Estimates for ideal, clean interfaces

Q: What does estimated r2SCAN+rVV10 give for cubic Fe (110)/orthorhombic Sr2Si (001) (remark: this method failed a lab check: work of separation)?
A: The work of separation W_sep is 2.08 J m-2.

Task: estimate the estimated r2SCAN+rVV10 result for cubic LaS (100)/hexagonal Be (0001).
Answer: work of separation W_sep 1.84 J m-2

Q: What does estimated r2SCAN+rVV10 give for cubic AcH2 (110)/cubic GaSb (100) (remark: this method failed a lab check: work of separation)?
A: The work of separation W_sep is 1.48 J m-2.

Task: estimate the estimated r2SCAN+rVV10 result for tetragonal PrSF (001)/trigonal CaMg2Sb2 (0001).
Answer: work of separation W_sep 0.71 J m-2

Q: What does estimated r2SCAN+rVV10 give for trigonal Co2AlSi2 (01-11)/cubic GaSb (100) (remark: this method failed a lab check: work of separation)?
A: The work of separation W_sep is 1.42 J m-2.

Task: estimate the estimated r2SCAN+rVV10 result for Pm-3m TiIr3(100) on Pm-3m BaSnO3(100) (remark: this method failed a lab check: work of separation).
Answer: work of separation W_sep 2.74 J m-2

Q: What does estimated r2SCAN+rVV10 give for tetragonal ZnAl2Se4 (100)/rhombohedral La4Ti3O12 (10-14)?
A: The work of separation W_sep is 0.87 J m-2.

Task: estimate the estimated r2SCAN+rVV10 result for Li3PO4 (110) (lithiophosphate structure) covered by RuAl (110) (remark: this method failed a lab check: a work of adhesion's change between two substrates).
Answer: work of separation W_sep 0.53 J m-2

Task: estimate the estimated r2SCAN+rVV10 result for orthorhombic KCuO2 (110)/rhombohedral RbTmO2 (10-14).
Answer: work of separation W_sep 0.56 J m-2

Q: What does estimated r2SCAN+rVV10 give for cubic YPt2 (110)/hexagonal AlTi4N3 (0001)?
A: The work of separation W_sep is 4.57 J m-2.

Task: estimate the estimated r2SCAN+rVV10 result for N-terminated Ta2N (11−21) (ε-Fe2N structure) covered by Re (0001) (remark: this method has passed no lab check, and failed one on pairs that react).
Answer: work of separation W_sep 3.58 J m-2

Task: estimate the estimated r2SCAN+rVV10 result for hexagonal Co (10-10)/tetragonal Cu2ZnSnS4 (001) (remark: this method failed a lab check: work of separation).
Answer: work of separation W_sep 2.12 J m-2

Q: What does estimated r2SCAN+rVV10 give for hexagonal YCu5 (10-10)/hexagonal Ru (10-10)?
A: The work of separation W_sep is 3.79 J m-2.

Q: What does estimated r2SCAN+rVV10 give for trigonal HfS2 (0001)/hexagonal GaN (10-10)?
A: The work of separation W_sep is 0.45 J m-2.

Q: What does estimated r2SCAN+rVV10 give for cubic Co (110)/orthorhombic CrB4 (001)?
A: The work of separation W_sep is 4.18 J m-2.

Q: What does estimated r2SCAN+rVV10 give for cubic LaPt2 (110)/cubic Ta (100)?
A: The work of separation W_sep is 3.91 J m-2.

Task: estimate the estimated r2SCAN+rVV10 result for orthorhombic NiGe (101)/orthorhombic Ni3B (001).
Answer: work of separation W_sep 3.71 J m-2

Task: estimate the estimated r2SCAN+rVV10 result for Pnma Ru2Si(001) on I4/mmm Ba4Sb2O(001) (remark: this method failed a lab check: work of separation).
Answer: work of separation W_sep 1.6 J m-2

Q: What does estimated r2SCAN+rVV10 give for tetragonal YSi2 (001)/cubic TaIr3 (111)?
A: The work of separation W_sep is 3.96 J m-2.

Task: estimate the estimated r2SCAN+rVV10 result for monoclinic CuAl (001)/tetragonal GeO2 (110) (remark: this method failed a lab check: work of separation).
Answer: work of separation W_sep 1.67 J m-2

Q: What does estimated r2SCAN+rVV10 give for tetragonal CoPt (001)/tetragonal HfGeO4 (001) (remark: this method failed a lab check: work of separation)?
A: The work of separation W_sep is 1.78 J m-2.

Task: estimate the estimated r2SCAN+rVV10 result for AlN (10−10) (wurtzite structure) covered by Cu (111) (remark: this method failed its lab check).
Answer: work of separation W_sep 2.09 J m-2

Q: What does estimated r2SCAN+rVV10 give for tetragonal Pd4S (100)/orthorhombic ZrGe2 (010)?
A: The work of separation W_sep is 3.88 J m-2.

Q: What does estimated r2SCAN+rVV10 give for rhombohedral GaF3 (01-12)/rhombohedral NaHF2 (11-20)?
A: The work of separation W_sep is 1.21 J m-2.

Task: estimate the estimated r2SCAN+rVV10 result for tetragonal Hf3Si2 (110)/cubic ZnTe (110) (remark: this method failed a lab check: work of separation).
Answer: work of separation W_sep 2.11 J m-2

Q: What does estimated r2SCAN+rVV10 give for cubic Rb2SnCl6 (111)/tetragonal HfO2 (101)?
A: The work of separation W_sep is 0.45 J m-2.

Q: What does estimated r2SCAN+rVV10 give for Pm-3m TiRu(110) on P-3m1 HfS2(0001) (remark: this method failed a lab check: work of separation)?
A: The work of separation W_sep is 1.96 J m-2.

Q: What does estimated r2SCAN+rVV10 give for P63/mmc AlTi4N3(0001) on Pm-3m ErMg(111)?
A: The work of separation W_sep is 3.19 J m-2.

Q: What does estimated r2SCAN+rVV10 give for rhombohedral MoS2 (0001)/cubic SrCl2 (111)?
A: The work of separation W_sep is 0.21 J m-2.

Task: estimate the estimated r2SCAN+rVV10 result for Fm-3m Na2Te(111) on P-3m1 SnSe2(0001).
Answer: work of separation W_sep 0.26 J m-2

Task: estimate the estimated r2SCAN+rVV10 result for Pbam Pb3O4(110) on Fm-3m ZrO2(111).
Answer: work of separation W_sep 0.62 J m-2

Q: What does estimated r2SCAN+rVV10 give for cubic LaPd3 (111)/trigonal NiTe2 (0001)?
A: The work of separation W_sep is 1.6 J m-2.